Estimates, from a fitted model

# ML-estimated band gap [eV]; ML-estimated room-temperature thermal conductivity [W/(m K)]; ML-estimated bulk modulus B [GPa]
Li₃Sn₂As₃Se₁₀: 1.35 0.85 24.8
Na₀.₉₂K₀.₀₈YbS₂ (#166): 2.66 2.34 53
Fe₂S₂O: 0.95 4.72 63
Co₀.₁Ge₀.₉I₂: 2.07 0.69 16.5
La₂Fe₂IO₉: 2.26 2.34 129
Fe₅Sn₃Se₁₂S: 0.60 1.90 38.8
HgNd₂O₄: 3.24 2.35 109
Ho₄TiS₃.₉Se₀.₁O₄: 0.90 1.71 101
Zn₀.₀₆Cd₀.₉₄Se: 1.76 4.33 53
Ru1.8Ta0.2Nb2O7: 0.96 4.00 222
Ba₃In₂(AsO₄)₄: 3.55 2.14 65
Sm₂ZnO₄: 4.31 3.46 128
Ta₂Zn₂O₇: 3.97 2.36 144
CdIn₂Se₂.₂Te₁.₈: 1.43 1.27 31.5
Cd₂Ge₂AsP₃: 1.51 4.61 74
K4Cd0.16In3.84Ge19: 0.76 6.8 43.3